To the reader: each result here is what a machine-learned model estimates the named functional would give, not a calculation or measurement. Some random noise has been added.

Checked the ML-estimated HSE06 binding energy of the complex (neutral defects, > 0 is attractive) for the Pdᵢ-Y_Si associate in diamond cubic elemental silicon (Fd3̄m, #227) and got about 2.20 eV.
If ML-estimated r2SCAN is used for MoN-ended MoN(112̄0) covered first with 3.6e14 atoms/cm² of chlorine and then with Bi(0001) (remark: not checked against measurements), the resulting work of separation (relaxed, with the impurity staying on whichever surface gives the lower energy) is about 0.2 J/m^2.
Note that the ML-estimated HSE06 total complex binding energy (summed formation energies of the neutral constituents minus that of the neutral cluster) for the vacancy-centred SeAs2V cluster in Si-I is 6.01 eV.
In ML-estimated r²SCAN+rVV10, the separation energy per unit area (after relaxation, impurity kept on the side that minimizes the energy) associated with CaO(001) covered first with 11.3 atoms of chlorine per square nanometre and then with Cu(111) (remark: this method failed a lab check: a work of adhesion's change between two substrates) is 0.7 J/m^2.
Within ML-estimated HSE06, the binding energy of the complex (positive means attraction) for neutral defects for a complex of a substitutional silver impurity at the germanium site and a substitutional bromine impurity at the silicon site (Ag_Ge–Br_Si) in zinc-blende SiGe (ordered alloy) comes to 2.68 eV.
With the ML-estimated HSE06 functional, the binding energy (positive if they attract) (between neutral defects) for a C interstitial defect complexed with a Na atom occupying a Si lattice site in zincblende Si$_{0.5}$Ge$_{0.5}$ (long-range-ordered alloy) works out to 2.7 eV.
The predicted pairing energy (neutral pair from neutral constituents, isolated defects minus complex) for the magnesium–gallium complex (Mg_Ge–Ga_Ge) in zincblende SiGe (F-43m, No. 216, ordered alloy), using ML-estimated HSE06, is 0.7 eV.
For one carbon atom in an interstitial position trapped by a monovacancy with three Mg substituted in its first shell in α-Ge (remark: all defects neutral), the binding energy of the added interstitial expected from ML-estimated HSE06 is 3.5 eV.
Turning to S_O-Te_O in rutile O₂Ti, the ML-estimated HSE06 Eb for neutral defects (isolated defects minus complex) amounts to 0.6 eV.
The ML-estimated HSE06 prediction for the binding energy (positive if they attract) (between neutral defects) of the Si–P complex (Si_As–P_As) in B3 AlAs is 0.4 eV.
The entry for Ba on Sc's site next to interstitial O in cubic Sc2O3 (Ia-3) records the ML-estimated HSE06 binding energy for neutral defects (positive if bound) as 0.3 eV.
The table lists the ML-estimated r2SCAN film-substrate work of separation (including relaxation, with the impurity remaining on the surface where it is more stable) for Y(0001) in contact with polar orthorhombic hafnia-type HfO₂(210) across an interface containing 1.30 ML of chlorine (remark: not checked against measurements) as 1.2 J/m^2.
ML-estimated r2SCAN predicts the segregation energy (negative when the best interface site is more stable than a site inside the semiconductor) for interstitial molybdenum at the NbGe₂/Si(111) interface (remark: an idealized interface) to be -2.8 eV.
